Approximate values from a learned model (not calculations).

Formula	Space group	Theory	ε_s
C4H6O7Sr	P2_1	ML-DFT (r2SCAN)	5.2
ZnTeO4	P2/c	ML-HSEsol	13
ScAlF6	I-4	ML-DFT (r2SCAN)	6.2
B7AsO12	P31	ML-DFT (r2SCAN)	5.8
HfSn3Se4O16	Cmcm	ML-r2SCAN+U and HSE06	11
SrB2S4	Pbam	ML-r2SCAN0	8
Ba3CaNb2N6	Pm	ML-DFT (r2SCAN)	19
KRbTiP2O8	P2/m	ML-DFT (r2SCAN)	10
PbMnF6	R-3	ML-r2SCAN+U and HSE06	11
ordered Cd0.5Hg0.5Se	Pmc2_1	ML-DFT (r2SCAN)	16
Ag2OsF7	P1	ML-DFT (r2SCAN)	7
Ba2MgAl4Se5S4	P2_1/m	ML-DFT (r2SCAN)	11
Ba6Al3InGaN9	P-1	ML-DFT (r2SCAN)	22
Ga2Al2TiO8	C2/m	ML-r2SCAN+U, with HSE06's ε∞	21
AsS2	C2	ML-r2SCAN and r2SCAN+rVV10	10
Mg2MnWO6	R3	ML-DFT (r2SCAN)	18